Estimates, from a fitted model

Columns: ML-estimated hardness [gigapascals]; ML-estimated heat of formation [eV/atom]; ML-estimated volume per atom [Å³]; ML-estimated melting point [K]
BaI4S8: 0.91, -0.43, 32, 581
hexagonal niobium subcarbide (Nb2C) (space group P63/mmc, #194): 9.1, -0.59, 13.9, 2813
HfMn2Sn: 5.1, -0.31, 16.7, 1646
AgDyEuS3: 1.94, -1.9, 23, 1551
PrFe2: 3.62, -0.01, 17.7, 1292
orthorhombic AgCsPr2Te4 (space group Cmcm, #63): 1.49, -1.4, 35, 1357
Ti0.3W0.7C: 29.1, -0.41, 10.3, 2978
SnTi: 4.84, -0.43, 20, 1579
Y4HfN14: 6.7, -0.67, 13.4, 1420
Y2.97Nd0.03Ga5O12: 14.8, -2.9, 11.6, 2060
Na5YS4: 1.19, -1.6, 23, 1449
AsOV2: 6.9, -1.4, 12.8, 1883
Hf4Li2O14SnTe: 10.2, -2.9, 11.5, 1934
DyNi2Ge2: 4.18, -0.69, 15.9, 1683
Zn0.25Cd0.75Se: 1.04, -0.75, 27, 1445
Al9CuPd10: 5.1, -0.8, 14.2, 1605
ClInSe: 0.97, -1.0, 27, 914
Zn0.95Mg0.05P2: 7.2, -0.38, 20, 1238
K2Cu3Ge5O14: 6.2, -1.7, 13.6, 1379
Ta0.91V0.09C: 33.5, -0.71, 10.9, 3620
SiRh3 (space group I-4): 7.0, -0.57, 13.3, 1733
BLa2Mg6: 2.58, -0.20, 24, 1046
Mg2Al11: 1.33, -0.02, 17.8, 910
GaLu2Rb18S18Y3: 1.16, -1.7, 32, 1208